# Neural-network predictions for known or invented materials

crystal	symmetry	theory	predicted energy gap [eV]
CoGeHf6Sb	No. 174	ML-r²SCAN	0.00
Zr10Bi3Pb3	P-62m	ML-r²SCAN	0.00